Estimates for ideal, clean interfaces

We ran ML-predicted r²SCAN+rVV10 on MAX-phase V₂GaC (0001)/rhombohedral RbTmO₂ (0001) (remark: this method failed a lab check: work of separation) and found that its separation work is 0.4 J m⁻².
We ran ML-predicted r²SCAN+rVV10 on Pbcn W2C(010) on Pm-3m YAg(110) and found that its separation work is 3.9 J m⁻².
When Im-3m Nb(100) on I4/mmm Pt2Si(101) is calculated with ML-predicted r²SCAN+rVV10, the separation work is 4.1 J m⁻².
When P-3m1 SrMg2N2(0001) on C2/m BaBiO3(001) is calculated with ML-predicted r²SCAN+rVV10, the separation work is 1.3 J m⁻².
We ran ML-predicted r²SCAN+rVV10 on cubic YPt₃ (111)/orthorhombic Ag₂SO₄ (001) (remark: this method failed a lab check: work of separation) and found that its separation work is 2.1 J m⁻².
We ran ML-predicted r²SCAN+rVV10 on a Ga (010) coating on YTaO₄ (010) (remark: this method failed a lab check: a work of adhesion's change between two substrates) and found that its ideal work of separation (W_sep) is 0.7 J m⁻².
When hexagonal TaS₂ (0001)/trigonal Ti₂O (011̄1) is calculated with ML-predicted r²SCAN+rVV10, the separation work is 2.6 J m⁻².
We ran ML-predicted r²SCAN+rVV10 on P-3m1 Ta2C(01-11) on R-3m Ba3As2O8(01-12) (remark: this method failed a lab check: work of separation) and found that its separation work is 1.2 J m⁻².
We ran ML-predicted r²SCAN+rVV10 on trigonal BaMg₂P₂ (0001)/cubic TlBr (110) and found that its separation work is 0.7 J m⁻².
When tetragonal Nb₃Si (110)/cubic YbHg (110) is calculated with ML-predicted r²SCAN+rVV10, the separation work is 2.6 J m⁻².
When Cmcm CrB(021) on Cmcm ZrSi(010) is calculated with ML-predicted r²SCAN+rVV10, the separation work is 4.9 J m⁻².
We ran ML-predicted r²SCAN+rVV10 on orthorhombic perovskite NaMgF₃ (010)/monoclinic TaON (100) and found that its separation work is 1.9 J m⁻².
We ran ML-predicted r²SCAN+rVV10 on tetragonal TiAl (001)/orthorhombic Sr₂Sn (001) (remark: this method failed a lab check: work of separation) and found that its separation work is 1.7 J m⁻².
We ran ML-predicted r²SCAN+rVV10 on D03-ordered Fe₃Al (110)/fcc Cu (110) and found that its separation work is 3.4 J m⁻².
When tetragonal Mo₂N (101)/cubic GaSb (100) is calculated with ML-predicted r²SCAN+rVV10 (remark: this method failed a lab check: work of separation), the separation work is 3.3 J m⁻².
When HfO₂ (011) [Pbca]/orthorhombic perovskite NaMgF₃ (010) is calculated with ML-predicted r²SCAN+rVV10, the separation work is 1.3 J m⁻².
We ran ML-predicted r²SCAN+rVV10 on cubic PrB₆ (111)/tetragonal BaCu₂O₂ (100) (remark: this method failed a lab check: work of separation) and found that its separation work is 1.2 J m⁻².
When monoclinic Nb₂Se₃ (101̄)/tetragonal Bi₂O₂Se (103) is calculated with ML-predicted r²SCAN+rVV10 (remark: this method failed a lab check: work of separation), the separation work is 0.5 J m⁻².
When orthorhombic Nb₂B₃ (010)/Fe2P-type Pd₂Si (101̄0) is calculated with ML-predicted r²SCAN+rVV10, the separation work is 3.9 J m⁻².
We ran ML-predicted r²SCAN+rVV10 on tetragonal InGaAs₂ (100) [zincblende (110)]/tetragonal Cs₂HgO₂ (001) and found that its separation work is 0.3 J m⁻².
When hexagonal Ho (0001)/MgCu2-type HfMo₂ (111) is calculated with ML-predicted r²SCAN+rVV10, the separation work is 3.8 J m⁻².
We ran ML-predicted r²SCAN+rVV10 on δ-TaNi₃ (100)/hexagonal Ti (101̄1) and found that its separation work is 4.7 J m⁻².
When cubic RhSi (111)/cubic BaMoO₃ (111) is calculated with ML-predicted r²SCAN+rVV10, the separation work is 3.1 J m⁻².
We ran ML-predicted r²SCAN+rVV10 on cubic FeRh (100)/trigonal TiS₂ (0001) (remark: this method failed a lab check: work of separation) and found that its separation work is 2.7 J m⁻².